ML-r2SCAN with HSE06's shift gives amorphous S59Y41 (remark: a learned potential made the glass; this method failed a lab check) a predicted Tauc-plot optical bandgap of 3.22 eV. ML-r2SCAN with HSE06's shift gives amorphous Mg80Zn10Hf10 oxide (remark: a learned potential made the glass; this method failed a lab check) a predicted Tauc-plot optical bandgap of 4.29 eV. ML-r2SCAN with HSE06's shift predicts that amorphous Sb49Se18Te33 (remark: a learned potential made the glass; this method failed a lab check) has a predicted Tauc-plot optical bandgap of 0.61 eV. ML-r2SCAN with HSE06's shift predicts that amorphous Ge67Sb33 (remark: a learned potential made the glass; this method failed a lab check) has a predicted Tauc-plot optical bandgap of 0.27 eV. ML-r2SCAN with HSE06's shift predicts that amorphous Si58Co32Al10 oxynitride with 44% N (remark: a learned potential made the glass; this method failed a lab check) has a predicted Tauc-plot optical bandgap of 3.84 eV. ML-r2SCAN with HSE06's shift gives amorphous Ge30P17Ta7Te46 (remark: a learned potential made the glass; this method failed a lab check) a predicted Tauc-plot optical bandgap of 0.54 eV. ML-r2SCAN with HSE06's shift predicts that amorphous Al49Ti24Zr20La7 oxide (remark: a learned potential made the glass; this method failed a lab check) has a predicted Tauc-plot optical bandgap of 4.45 eV. ML-r2SCAN with HSE06's shift gives amorphous Ge54S24Te22 (remark: a learned potential made the glass; this method failed a lab check) a predicted Tauc-plot optical bandgap of 0.47 eV. ML-r2SCAN with HSE06's shift predicts that amorphous Ge24Se17Te59 (remark: a learned potential made the glass; this method failed a lab check) has a predicted Tauc-plot optical bandgap of 0.74 eV. ML-r2SCAN with HSE06's shift gives amorphous Al39Zr27Si18Mg16 oxynitride with 50% N (remark: a learned potential made the glass; this method failed a lab check) a predicted Tauc-plot optical bandgap of 3.74 eV. ML-r2SCAN with HSE06's shift gives amorphous Hf0.62Ba0.38OxNy (N/(N+O) = 0.33) (remark: a learned potential made the glass; this method failed a lab check) a predicted Tauc-plot optical bandgap of 3.43 eV. ML-r2SCAN with HSE06's shift gives amorphous Ge0.77Ba0.23O1.77 (remark: a learned potential made the glass; this method failed a lab check) a predicted Tauc-plot optical bandgap of 4.43 eV. ML-r2SCAN with HSE06's shift gives amorphous Ag76Mg24 oxynitride with 6% N (remark: a learned potential made the glass; this method failed a lab check) a predicted Tauc-plot optical bandgap of 1.93 eV. ML-r2SCAN with HSE06's shift predicts that amorphous P31Se69 (remark: a learned potential made the glass; this method failed a lab check) has a predicted Tauc-plot optical bandgap of 1.69 eV. ML-r2SCAN with HSE06's shift gives amorphous La0.53Ti0.44Si0.03O1.735 (remark: a learned potential made the glass; this method failed a lab check) a predicted Tauc-plot optical bandgap of 4.59 eV. ML-r2SCAN with HSE06's shift gives amorphous La2O3–Al2O3–B2O3–Bi2O3 (44 mol% La2O3, 27 mol% Al2O3, 18 mol% B2O3, 11 mol% Bi2O3) (remark: a learned potential made the glass; this method failed a lab check) a predicted Tauc-plot optical bandgap of 4.32 eV. ML-r2SCAN with HSE06's shift predicts that amorphous Si0.57Al0.35B0.08OxNy (N/(N+O) = 0.45) (remark: a learned potential made the glass; this method failed a lab check) has a predicted Tauc-plot optical bandgap of 5.20 eV. ML-r2SCAN with HSE06's shift predicts that amorphous Sn0.43Ge0.4Hf0.17O2 (remark: a learned potential made the glass; this method failed a lab check) has a predicted Tauc-plot optical bandgap of 3.29 eV. ML-r2SCAN with HSE06's shift gives amorphous Zr0.68Sr0.32OxNy (N/(N+O) = 0.42) (remark: a learned potential made the glass; this method failed a lab check) a predicted Tauc-plot optical bandgap of 3.19 eV. ML-r2SCAN with HSE06's shift predicts that amorphous Ti33Se41Te26 (remark: a learned potential made the glass; this method failed a lab check) has a predicted Tauc-plot optical bandgap of 1.38 eV. ML-r2SCAN with HSE06's shift gives amorphous Hf0.7Y0.2Al0.1OxNy (N/(N+O) = 0.5) (remark: a learned potential made the glass; this method failed a lab check) a predicted Tauc-plot optical bandgap of 3.31 eV. ML-r2SCAN with HSE06's shift gives amorphous Ti63Hf37 oxynitride with 38% N (remark: a learned potential made the glass; this method failed a lab check) a predicted Tauc-plot optical bandgap of 3.11 eV. ML-r2SCAN with HSE06's shift gives amorphous Ge12Sb57Te31 (remark: a learned potential made the glass; this method failed a lab check) a predicted Tauc-plot optical bandgap of 0.27 eV. ML-r2SCAN with HSE06's shift gives amorphous Al59Sn25Ti8Sr8 oxide (remark: a learned potential made the glass; this method failed a lab check) a predicted Tauc-plot optical bandgap of 4.10 eV. ML-r2SCAN with HSE06's shift predicts that amorphous Hf0.63Al0.3Ti0.07O1.85 (remark: a learned potential made the glass; this method failed a lab check) has a predicted Tauc-plot optical bandgap of 4.42 eV. ML-r2SCAN with HSE06's shift predicts that amorphous Sb68Te21Se11 (remark: a learned potential made the glass; this method failed a lab check) has a predicted Tauc-plot optical bandgap of 0.32 eV. ML-r2SCAN with HSE06's shift predicts that amorphous As44S20Te36 (remark: a learned potential made the glass; this method failed a lab check) has a predicted Tauc-plot optical bandgap of 0.89 eV. ML-r2SCAN with HSE06's shift gives amorphous Ti47Zr36Pb17 oxide (remark: a learned potential made the glass; this method failed a lab check) a predicted Tauc-plot optical bandgap of 3.89 eV. ML-r2SCAN with HSE06's shift gives amorphous P50Al35Si15 oxide (remark: a learned potential made the glass; this method failed a lab check) a predicted Tauc-plot optical bandgap of 7.31 eV. ML-r2SCAN with HSE06's shift gives amorphous Ge22Sb9Se18Ta51 (remark: a learned potential made the glass; this method failed a lab check) a predicted Tauc-plot optical bandgap of 2.23 eV. ML-r2SCAN with HSE06's shift gives amorphous Fe88Zr12 oxide (remark: a learned potential made the glass; this method failed a lab check) a predicted Tauc-plot optical bandgap of 3.90 eV. ML-r2SCAN with HSE06's shift predicts that amorphous Y0.69Ba0.26B0.05OxNy (N/(N+O) = 0.22) (remark: a learned potential made the glass; this method failed a lab check) has a predicted Tauc-plot optical bandgap of 3.15 eV.